# Output of a DFT surrogate for known or invented materials (not simulated directly)

Calculations on SrAs₂O₆ (P3̄1m, No. 162) with ML-r2SCAN yield a mh* along c of 4 m_e.